README: all listed values are machine-learned estimates of what the stated method would give and should not be cited as calculations or measurements. Some random noise has been added.

Checked the surrogate r2SCAN work of separation (relaxed separated slabs minus the joined interface, per unit area, with the impurity on its preferred side) for an overlayer of Al(111) on B-ended aluminium diboride-type HfB2(0001) with 5.0 atoms of C per square nanometre at the buried interface (remark: not checked against measurements) and got about 2.1 J/m2.
Our surrogate r2SCAN estimate of the separation energy per unit area (after relaxation, impurity kept on the side that minimizes the energy) for Ir(111) on RuB2(110) (ruthenium diboride structure) with B at an areal density of 3.0 nm^-2 trapped beneath the film (remark: not checked against measurements) is about 3.3 J/m².
The surrogate r2SCAN value of the interfacial work of separation for the CuZn(110)/Ni2B(101) (CuAl2 structure) interface with an amount of Mg equivalent to 0.56 ML (remark: not checked against measurements) is 1.89 J/m2.
In the case of TiN(001)/CoSi(001) (FeSi structure) with 6.5 atoms of O per square nanometre between film and substrate (remark: not checked against measurements), the relaxed work of adhesion from surrogate r2SCAN is 1.0 J/m².
Result for a layer of Ce(001) on a substrate of Ta2C(01-11) (anti-CdI2 structure) with a sheet density of 7.7e14 B atoms per cm² sandwiched between them (remark: not checked against measurements), surrogate r2SCAN level, interfacial work of separation: 3.3 J/m².
The surrogate r2SCAN+rVV10 value of the relaxed adhesion energy (work per area to split the interface, minimized over which surface keeps the impurity) for In(101) on HfO2(101) (tetragonal zirconia structure) with 6.2e14 H atoms per square centimetre where the two meet (remark: this method failed a lab check: a work of adhesion's change between two substrates) is 0.5 J/m2.
This section concerns CuAu(101) deposited over N at a dose of 8.0e14 cm^-2 on B-ended aluminium diboride-type NbB2(0001) (remark: this method has passed no lab check, and failed one on pairs that react), whose work of separation after relaxation in surrogate r2SCAN+rVV10 is about 0.80 J/m2.
With exchange and correlation described by surrogate r2SCAN+rVV10, the separation energy per unit area (after relaxation, impurity kept on the side that minimizes the energy) for the Rh(001)/corundum-type Al2O3(0001) interface after the addition of an amount of H equivalent to 0.20 ML (remark: this method failed a lab check: a work of adhesion's change between two substrates) is about 1.49 J/m2.
This section concerns W(110) in contact with ZrC(110) (rock salt structure) across an interface containing O at 0.56 monolayer coverage (remark: not checked against measurements), whose work of separation in surrogate r2SCAN is about 2.2 J/m2.
For the interface between In(101) and C40-type NbSi2(0001) containing 7.6e14 H atoms per square centimetre (remark: not checked against measurements), the surrogate r2SCAN relaxed film-substrate work of separation is about 1.1 J/m2.
Applied to Au(111) in contact with Ti-ended aluminium diboride-type TiB2(0001) across an interface containing 1.3e15 B atoms per square centimetre (remark: this method has passed no lab check, and failed one on pairs that react), surrogate r2SCAN+rVV10 gives the relaxed work of adhesion as 2.5 J/m2.
For the interface between Ir(111) and B-type pentoxide-type Nb2O5(110) containing S at an areal density of 2.7 nm^-2 (remark: this method failed a lab check: a work of adhesion's change between two substrates), the surrogate r2SCAN+rVV10 work of separation (relaxed separated slabs minus the joined interface, per unit area, with the impurity on its preferred side) is about 0.5 J/m².
For Al-ended aluminium diboride-type AlB2(0001) covered first with B at a dose of 3.2e14 cm^-2 and then with Al(001) (remark: this method has passed no lab check, and failed one on pairs that react), surrogate r2SCAN+rVV10 gives the impurity-modified work of separation as 1.88 J/m2.
Result for Co(0001) deposited over a sheet density of 1.2e15 S atoms per cm² on rock salt-type TiC(110) (remark: this method has passed no lab check, and failed one on pairs that react), surrogate r2SCAN+rVV10 level, relaxed film-substrate work of separation: about 1.7 J/m2.
The surrogate r2SCAN number for the work of adhesion (energy per area to part the interface into relaxed surfaces, leaving the impurity where the energy is lower) of Cd(0001) bonded to Ti2N(110) (anti-rutile structure) with Cl at an areal density of 11.9 nm^-2 in between (remark: not checked against measurements) is 0.5 J/m².
